Surrogate-model predictions (not simulated directly):

With ML-r2SCAN, we obtain for an amorphous SiO$_{2}$/HfO$_{2}$ stack with an oxide layer whose cations are 50% niobium and 50% samarium (remark: a learned potential made the glass; this method failed a lab check; the HfO2 is largely crystalline) a threshold voltage shift of -0.25 V.

With ML-G0W0 with spin-orbit coupling, we obtain for CeThS4 [P4/mmm] a predicted energy gap of 1.6 eV.

Calculations on TlAgZn$_{2}$As$_{2}$Se$_{6}$ [#23] with ML-r2SCAN yield a predicted energy gap of 1.4 eV.

With ML-r2SCAN, we obtain for NiB$_{4}$O$_{7}$ [#62] a low-frequency dielectric constant of 7.

With ML-r2SCAN+U+rVV10, we obtain for BF$_{3}$ [#14] a B$_{0}$ of 13 GPa.

With ML-r2SCAN, we obtain for Rb$_{2}$Mg$_{2}$Ge$_{3}$O$_{10}$ [#2] a low-frequency dielectric constant of 7.

With ML-r2SCAN, we obtain for Ba3Mo on amorphous Al2O3 (remark: a learned potential made the glass; this method failed a lab check) an effective work function of 3.3 eV.

With ML-r2SCAN, we obtain for amorphous Al$_{0.54}$La$_{0.46}$O$_{1.21}$N$_{0.2}$ (remark: a learned potential made the glass) an ε$_{s}$ of 17.

With ML-r2SCAN with HSE06's shift, we obtain for amorphous Te$_{44}$S$_{21}$Ti$_{19}$Y$_{16}$ (remark: a learned potential made the glass; this method failed a lab check) a predicted Tauc band gap of 1.4 eV.

Calculations on MgB$_{7}$ (001) [Imma] on Si (110) [Fd$\bar{3}$m] with ML-r2SCAN+rVV10 with HSE06 band edges yield a valence band offset E$_{v}$(film) − E$_{v}$(substrate) of -0.7 eV.

With ML-r2SCAN+U, we obtain for V$_{3}$Ga$_{2}$FeO$_{12}$ [#14] (remark: without LO-TO splitting) a top zone-centre optical mode of 992 cm⁻¹.

Calculations on the (011) facet of SnSi$_{3}$O$_{8}$ [#71] with an ML model of the study of adsorption in HSE06 (starting from r2SCAN+rVV10's structures) yield an adsorption energy E$_{ads}$ of CO calculated with the HSE06 hybrid functional of -0.6 eV.

Calculations on Pm-3m MgPd(110) on C2/c Ba2ZnO3(001) with ML-r2SCAN+rVV10 with HSE06 band edges (remark: this method failed a lab check) yield a Φ$_{Bn}$ of 1.3 eV.

Calculations on Co$_{2}$Cu$_{6}$RuPt$_{3}$ [#230] with ML-r2SCAN yield a plasma energy ħω_p of 4.3 eV.

Calculations on BaMgF$_{4}$ (010) [Cmc2$_{1}$] covered by TbHg (110) [Pm$\bar{3}$m] with ML-r2SCAN+rVV10 with HSE06 band edges (remark: this method failed a lab check; 4f levels left out) yield a Φ$_{Bn}$ of 1.5 eV.

Calculations on a dilute Ir solute in Ta [Im-3m] with ML-r2SCAN yield a solution enthalpy referenced to the pure solute element of -1.9 eV.

With ML-r2SCAN, we obtain for Ir5Si3 [R-3m] a predicted energy gap of 0.0 eV.

With ML-r2SCAN+D4, we obtain for the (01$\bar{1}$2) facet of BaIn$_{2}$Se$_{2}$ [#166] a surface energy σ of 0.3 J/m².

Calculations on Ti$_{4}$SiB$_{7}$ [#47] with ML-PBEsol yield a shear elastic modulus of 222 GPa.

Calculations on Ir (001)/wurtzite-structured GaN (11$\bar{2}$0) with ML-r2SCAN+rVV10 with HSE06 band edges yield a Φ$_{Bn}$ of 1.5 eV.

With ML-r2SCAN with HSE06's shift, we obtain for amorphous Al87Ba8Si5 oxide (remark: a learned potential made the glass; this method failed a lab check) a predicted Tauc band gap of 5.7 eV.

With ML-r2SCAN, we obtain for a dilute Ta solute in Ca [Im-3m] a solution enthalpy referenced to the pure solute element of 1.8 eV.

With ML-HSE06+D3, we obtain for NaTe$_{3}$AsS$_{8}$ [#8] an electronic dielectric constant of 9.

With ML-r2SCAN+rVV10, we obtain for DyNiSb (110) [F$\bar{4}$3m] covered by Ca$_{3}$PN (110) [Pm$\bar{3}$m] (remark: this method failed a lab check) an interface separation energy of 1.3 J/m².

With ML-HSE06, we obtain for the (111) surface of Ag2CuVTe4 [P-42m] (from the bulk band edges) an ionization potential (IP) of 5.2 eV.

With ML-r2SCAN+U, we obtain for BaSiCrF$_{6}$ [#156] a conduction-band effective mass of 7 m_e.

With ML-r2SCAN, we obtain for GdScAl$_{4}$ [#63] a predicted energy gap of 0.0 eV.

Calculations on the interface of Sr$_{0.5}$Pb$_{0.5}$SnO$_{3}$ with SrTi$_{0.75}$Ge$_{0.25}$O$_{3}$ on a (001) KNbO$_{3}$ substrate with an ML model of a dielectric-dependent hybrid+SOC (remark: this method failed a lab check) yield a valence band offset E$_{v}$(first layer) − E$_{v}$(second layer) of 0.3 eV.

Calculations on RbBiBr$_{2}$Cl$_{2}$ [#5] with ML-DD-r2SCANH with spin-orbit coupling yield a predicted energy gap of 4.5 eV.

Calculations on Ag$_{2}$F$_{3}$ [#15] with ML-r2SCAN yield a predicted energy gap of 0.4 eV.

Calculations on Ac$_{2}$HgO$_{4}$ [#12] with ML-r2SCAN yield a predicted energy gap of 2.7 eV.

Calculations on GdInO$_{3}$ (10$\bar{1}$0) [P6$_{3}$cm] covered by TaS$_{2}$ (0001) [P6$_{3}$/mmc] with ML-r2SCAN+rVV10 with HSE06 band edges (remark: this method failed a lab check; 4f levels left out) yield a Φ$_{Bn}$ of 2.4 eV.